{"compound": "CsPt₃In₄Ga", "space_group": "P6/mmm", "system": "(0001) slab", "method": "ML-r²SCAN+rVV10", "surface energy [J/m2]": 0.3}
{"compound": "F-43m BN(110) on Fddd TiSi2(111)", "method": "ML-r²SCAN+rVV10", "remark": "this method failed a lab check", "work of separation [J/m²]": 0.9}
{"compound": "VS₂/1L Bi₂Se₃ junction", "method": "ML-r²SCAN+rVV10 with HSE06 band edges", "remark": "this method failed a lab check", "electron barrier [eV]": 0.1}
{"compound": "Zr₆Mn₇BeRe₇Ge₁₆", "space_group": "I-4m2", "system": "neutral germanium vacancy (VGe), Ge-rich", "method": "ML-r²SCAN", "defect formation energy [eV]": 1.3}
{"compound": "TiC(100)/1L ZrNCl junction", "method": "ML-r²SCAN+rVV10 with HSE06 band edges", "remark": "this method failed a lab check", "electron barrier [eV]": 0.2}
{"compound": "NiAl₂O₄ spinel", "system": "Niᵢ migration, ion charge: 2, path: the easiest", "method": "ML-r²SCAN on a learned potential's paths", "migration barrier [eV]": 0.4}
{"compound": "Sr₄WN₄Cl₂", "space_group": "P2₁/m", "system": "(103) slab", "method": "ML-r²SCAN", "ionization energy [eV]": 3.2}
{"compound": "AlP₀.₃₇₅As₀.₆₂₅/Hg₀.₀₆₂₅Mg₀.₉₃₇₅S₀.₉₃₇₅Te₀.₀₆₂₅ heterostructure, strained to GaAs (001)", "method": "ML-HSE06 + SOC", "remark": "this method failed a lab check", "hole barrier from the first layer into the second [eV]": 1.2}